{"compound": "Sc7As", "space_group": "Fm-3m", "method": "ML-r²SCAN", "heat of formation [eV per atom]": -0.27}
{"compound": "Cs2HgMnBr6", "space_group": "Fm-3m", "method": "ML-r²SCAN+U+rVV10", "heat of formation [eV per atom]": -1.38}
{"compound": "Bi4PdIn8", "space_group": "P3m1", "method": "ML-r²SCAN", "heat of formation [eV per atom]": -0.08}
{"compound": "Ir4BiGa10", "space_group": "R3m", "method": "ML-r²SCAN", "heat of formation [eV per atom]": -0.34}
{"compound": "Ba2Rh5ZnB2", "space_group": "P4/mbm", "method": "ML-r²SCAN", "heat of formation [eV per atom]": -0.38}
{"compound": "Ge3(PO4)F3", "space_group": "R3", "method": "ML-r²SCAN", "heat of formation [eV per atom]": -2.03}
{"compound": "Er2MgTe4", "space_group": "Fd-3m", "method": "ML-r²SCAN+rVV10", "heat of formation [eV per atom]": -1.46}
{"compound": "Ca3AuBi3", "space_group": "Immm", "method": "ML-r²SCAN+rVV10", "heat of formation [eV per atom]": -0.78}
{"compound": "aluminum niobate", "space_group": "C2/m", "method": "ML-PBEsol", "heat of formation [eV per atom]": -2.91}
{"compound": "Ta6NbCo6", "space_group": "R-3m", "method": "ML-r²SCAN", "heat of formation [eV per atom]": -0.11}
{"compound": "HfGeS4", "space_group": "Cmc2_1", "method": "ML-vdW-DF3-opt2", "heat of formation [eV per atom]": -0.97}
{"compound": "NaAg2TaTe4", "space_group": "I-42m", "method": "ML-r²SCAN+rVV10", "heat of formation [eV per atom]": -0.32}
{"compound": "InGeSiAs", "space_group": "Pmn2_1", "method": "ML-r²SCAN+rVV10", "heat of formation [eV per atom]": -0.12}
{"compound": "Pr8Te7As8O", "space_group": "C2/m", "method": "ML-r²SCAN+rVV10", "heat of formation [eV per atom]": -1.53}
{"compound": "olivine-type Yb2ZnS4", "method": "ML-r²SCAN+D4", "heat of formation [eV per atom]": -1.74}
{"compound": "Ti2PdZn3", "space_group": "Fmmm", "method": "ML-r²SCAN", "heat of formation [eV per atom]": -0.35}
{"compound": "cadmium aluminate", "space_group": "Fd-3m", "method": "ML-r²SCAN", "heat of formation [eV per atom]": -2.71}
{"compound": "Pa2IrAl3", "space_group": "P6_3/mmc", "method": "ML-r²SCAN", "heat of formation [eV per atom]": -0.64}
{"compound": "TmTaSi", "space_group": "P4/nmm", "method": "ML-r²SCAN", "heat of formation [eV per atom]": -0.68}
{"compound": "K3Cu2GeP3", "space_group": "Cmcm", "method": "ML-r²SCAN", "heat of formation [eV per atom]": -0.41}
{"compound": "Ge3C3Sb2", "space_group": "P-1", "method": "ML-r²SCAN+rVV10", "heat of formation [eV per atom]": 0.04}
{"compound": "Li4TlCu3Bi4O9", "space_group": "Pm", "method": "ML-r²SCAN", "heat of formation [eV per atom]": -1.27}
{"compound": "Y21Mg7Nb3Sn14Pt", "space_group": "Cmcm", "method": "ML-r²SCAN", "heat of formation [eV per atom]": -0.69}
{"compound": "Sc4CoAu3", "space_group": "P4/mmm", "method": "ML-r²SCAN", "heat of formation [eV per atom]": -0.72}